At the ML-DFT-r2SCAN level, Ga2Li2SeS3 (space group C2) shows a static permittivity of 7.6.
At the ML-DFT-r2SCAN level, Sn2OIF (space group Cccm) shows a static permittivity of 34.8.
At the ML-DFT-r2SCAN level, zinc pyrovanadate (space group P-1) shows a static permittivity of 15.4.
According to ML-DFT-HSE06, Fe3Rb2CsO6 (space group Cc) has a static permittivity of 10.9.
According to ML-r2SCAN and HSE06, TiPtF6 (space group C2/m) has a static permittivity of 7.6.
According to ML-DFT-r2SCAN, CoNaSO (space group P-1) has a static permittivity of 9.6.
At the ML-HSEsol level, ordered ZnTe0.5S0.5 (space group I-42d) shows a static permittivity of 9.3.
At the ML-r2SCAN and HSE06 level, RuBa2F8 (space group C2/m) shows a static permittivity of 7.1.